ML-r2SCAN gives amorphous W₀.₄₉Ta₀.₂₆Si₀.₂₅O₂.₆₂ (remark: a learned potential made the glass) a static dielectric constant ε_0 of 9.7.
ML-r2SCAN predicts that amorphous Ge₀.₄₄B₀.₀₉Te₀.₂₄S₀.₂₃ (remark: a learned potential made the glass) has a static dielectric constant ε_0 of 21.5.
ML-r2SCAN predicts that amorphous Si₀.₄₁Sb₀.₀₄Se₀.₅₅ (remark: a learned potential made the glass) has a static dielectric constant ε_0 of 7.6.
ML-r2SCAN gives amorphous Ca₀.₃₉P₀.₃₁Al₀.₂₄W₀.₀₆O₁.₇₀₅ (remark: a learned potential made the glass) a static dielectric constant ε_0 of 8.5.
ML-r2SCAN predicts that amorphous Ge₀.₂₂Sb₀.₀₄S₀.₇₄ (remark: a learned potential made the glass) has a static dielectric constant ε_0 of 6.28.
ML-r2SCAN predicts that amorphous SiMgYAlOxNy (Si:Mg:Y:Al = 33:27:25:15, O:N = 82:18) (remark: a learned potential made the glass) has a static dielectric constant ε_0 of 11.0.
ML-r2SCAN predicts that amorphous SiBaYOxNy (Si:Ba:Y = 58:28:14, O:N = 80:20) (remark: a learned potential made the glass) has a static dielectric constant ε_0 of 10.7.
ML-r2SCAN gives amorphous Al42H32W15O11 at 2.209 g/cm³ (remark: a learned potential made the glass) a static dielectric constant ε_0 of 11.0.
ML-r2SCAN predicts that amorphous HfYOxNy (Hf:Y = 93:7, O:N = 59:41) (remark: a learned potential made the glass) has a static dielectric constant ε_0 of 23.9.
ML-r2SCAN predicts that amorphous B₀.₈₅La₀.₁₅O₁.₅ (remark: a learned potential made the glass) has a static dielectric constant ε_0 of 6.83.
ML-r2SCAN predicts that amorphous Zr₀.₇P₀.₃O₂.₁₅ (remark: a learned potential made the glass) has a static dielectric constant ε_0 of 15.3.
ML-r2SCAN gives amorphous Sn₀.₀₃Sb₀.₂₄Se₀.₇₃ (remark: a learned potential made the glass) a static dielectric constant ε_0 of 20.6.